Estimates, from a fitted model

Columns: ML-estimated Debye temperature [K]; ML-estimated Young's modulus [GPa]; ML-estimated highest optical mode frequency [cm⁻¹]
Zr₂Ge₀.₈Fe₀.₂: 320 180 252
LuAgNi₄: 320 170 305
Ba₂Nb₆O₁₇: 420 150 922
P4/nmm CoBiPO: 250 100 632
Nb₁.₄₆Mn₁.₅₄: 430 220 255
GePd₂: 260 120 246
ordered Cs₀.₆Rb₀.₄F: 190 30 173
Sm₉Sb₅S₅: 240 90 232
PbPdPr: 200 90 157
SrCu₂P₂: 340 120 315
Rh₀.₉In₀.₁: 410 300 248
V₂AsO₇: 450 110 1037
I4̄ MgMn₄Se₅: 210 39 249
HoCuGe₂: 310 120 235
Nb₀.₄₇Mo₀.₅₃B₂: 790 502 836
Fe2SiAg2S6: 260 53 516
CrSeBr: 210 41 294
Al₃Fe₂Rb: 300 75 385
Hf₅Sb₃: 210 130 216
NaCoW2O6: 390 170 796
P-62m Tb2Zn6W3: 290 150 248
As₀.₈₉Hf₀.₁₁: 290 100 264
Ba₂Co₂F₉: 300 63 549
SnFeRh2: 310 170 215